Formula	Symmetry	Method	Resistivity times mean free path [×10⁻¹⁶ Ω m²]
BaCu5Au2	Immm, No. 71	ML-r²SCAN	15.0
AuIr14Ge	Amm2, No. 38	ML-r²SCAN	9.6
LaCoGe3	I4mm, No. 107	ML-r²SCAN	21.3
CoPtGa3	P2/m, No. 10	ML-r²SCAN	15.6
Sr3IrS	Pmmn, No. 59	ML-r²SCAN	39.7
Y2Ag3InGa4	P-4m2, No. 115	ML-r²SCAN	15.8
Lu2In5	P4/mbm, No. 127	ML-r²SCAN	17.2
Mo2Rh3Pd3	Pm, No. 6	ML-r²SCAN	12.2